formula & theory & remark & formation energy [eV/atom] \\
\hline
glassy Y23.2Ta12O64.8 & ML-r2SCAN+rVV10 & a learned potential made the glass & -3.60 \\
glassy Al26Si8.3Mg5.1O60.6 & ML-r2SCAN+rVV10 & a learned potential made the glass & -3.13 \\